{"formula": "Si1−xGex (x = 0.53125)–Si1−xGex (x = 0.28125) heterointerface on a (001) Si substrate", "xc": "ML-HSE06 with spin–orbit coupling", "remark": "this method failed a lab check", "conduction-band offset (Si0.71875Ge0.28125 minus Si0.46875Ge0.53125) [eV]": -0.10}